Please note that all values here are machine-learned estimates of the indicated method's results, not actual calculations or measurements. Some random noise has been added.

The ML-predicted HSE06 prediction for the pairing energy (isolated neutral defects minus neutral pair, positive if bound) of the nearest-neighbour configuration of an interstitial Zn atom and interstitial Mo in ZrSiO4 (I41/amd) is about 0.27 eV.
Turning to wurtzite BeO containing a vacancy on the O sublattice and a single Ba atom replacing Be as nearest neighbours, the ML-predicted HSE06 binding energy (drop in energy from two distant neutral defects to one neutral pair) amounts to 4.2 eV.
Going by ML-predicted HSE06, the defect-defect binding energy for a complex of a single P atom replacing Se and the Pd_W substitutional defect at nearest-neighbour separation in WSe2 (P63/mmc) (remark: all defects neutral) should be 0.77 eV.
If you need the pair dissociation energy (energy needed to split the neutral pair into isolated neutral defects) for Au occupying one Ca site adjacent to the As-on-F substitution in fluorite CaF2, ML-predicted HSE06 gives about 3.87 eV.
With the ML-predicted HSE06 functional, the neutral complex binding energy for the Co_i defect in the first coordination shell of Sb substituting for O in orthorhombic Si2N2O works out to about 4.3 eV.
The ML-predicted HSE06 defect-pair binding energy (all species neutral, positive for attraction) for the Sr_Sn substitutional defect next to one W atom in an interstitial position in SnO2 is 5.1 eV.
We report the ML-predicted HSE06 pair binding energy (neutral charge states, negative if unbound) for H at a site normally held by O in the first coordination shell of one Hf atom in place of a host Sn atom in rutile SnO2 as -0.14 eV.
The ML-predicted HSE06 number for the defect-defect binding energy of Re substituting for Zr and S at an interstitial site in adjacent positions in the ZrO2 (P21/c) lattice (remark: all defects neutral) is about 1.0 eV.
Modelling GaN with S substituting for N sitting right next to the F-on-N substitution with ML-predicted HSE06, one finds that the pair stabilization energy (energy saved by combining two neutral defects into a neutral complex) is 0.6 eV.
At the ML-predicted HSE06 level, the pair binding energy (neutral charge states, negative if unbound) for the Au adatom and one Nb atom adsorbed on the sheet on neighbouring sites in monolayer MoTe2 is about 2.38 eV.
If you need the binding energy for the 1NN complex of the O interstitial with the N_P substitutional defect in GaP (remark: all defects neutral), ML-predicted HSE06 gives 0.8 eV.
For substitutional Ca on the Ti site adjacent to a single Fe interstitial in anatase TiO2, the ML-predicted HSE06 pair stabilization energy (energy saved by combining two neutral defects into a neutral complex) is 3.8 eV.
Estimated binding energy (cost of moving the two defects far apart, all species neutral) for As substituting for O as a nearest neighbour of substitutional Be on the Y site in Y2O3 (ML-predicted HSE06): 2.57 eV.
In ML-predicted HSE06, the defect-defect binding energy associated with an interstitial S atom with the Y-on-Ga substitution as its nearest neighbour in Ga2O3 (remark: all defects neutral) is 0.6 eV.
[ML-predicted HSE06] The binding energy (neutral pair relative to its separate neutral parts, positive if bound) for the Sb_C substitutional defect immediately neighbouring the S_C substitutional defect in SiC (P63mc) is 0.0 eV.
